LiBaAcIrO6 (F-43m) by ML-r2SCAN meta-GGA => predicted energy band gap 0.56 eV
TaThP3 (R3c) by ML-TASK => predicted energy band gap 0.32 eV